{"compound": "La14InAl", "space_group": "#123", "method": "ML-DFT-r2SCAN", "rigidity modulus [GPa]": 17}
{"compound": "CdS/Cd0.0625Mg0.9375Se on InAs(001)", "method": "ML-HSE06 + spin-orbit coupling", "remark": "this method failed a lab check", "valence band discontinuity ΔE_v (positive if higher in CdS) [eV]": 0.2}